compound  symmetry  method  remark  result
a-Se-Sb-As (20 at.% Sb and 14 at.% As, balance Se)  -  ML-r2SCAN+D3  a learned potential made the glass  estimated gap without tail states 1.32 eV
RbLu(SeO4)2  P2/c  ML-HSE  -  estimated bandgap energy 5.58 eV